Estimated by a model fitted to DFT

Q: What does ML-estimated r²SCAN+rVV10 give for MgAu (111) on Ru2Si (001)?
A: The work per unit area to separate the interface into two free surfaces is 2.77 J/m2.

Task: estimate the ML-estimated r²SCAN+rVV10 result for K2MgH4 (001) on VFeSb (100).
Answer: work per unit area to separate the interface into two free surfaces 1.12 J/m2

Task: estimate the ML-estimated r²SCAN+rVV10 result for InSb (110) on CsS (101).
Answer: work per unit area to separate the interface into two free surfaces 0.27 J/m2

Q: What does ML-estimated r²SCAN+rVV10 give for ScRh3 (110) on CoAl2O4 (100) (remark: this method failed a lab check: work of separation)?
A: The work per unit area to separate the interface into two free surfaces is 3.04 J/m2.

Q: What does ML-estimated r²SCAN+rVV10 give for P63/mmc Re(10-10) on P-3m1 SrMg2As2(10-11) (remark: this method failed a lab check: work of separation)?
A: The work per unit area to separate the interface into two free surfaces is 1.71 J/m2.

Q: What does ML-estimated r²SCAN+rVV10 give for 4H SiC (10-10) on ZnCl2 (110)?
A: The work per unit area to separate the interface into two free surfaces is 1.24 J/m2.

Task: estimate the ML-estimated r²SCAN+rVV10 result for Cmcm Pd3Te2(110) on Pnma ZrPtGe(001).
Answer: work per unit area to separate the interface into two free surfaces 2.89 J/m2

Q: What does ML-estimated r²SCAN+rVV10 give for Pm-3m FeCo(110) on R-3 BaSnF6(11-20) (remark: this method failed a lab check: work of separation)?
A: The work per unit area to separate the interface into two free surfaces is 0.53 J/m2.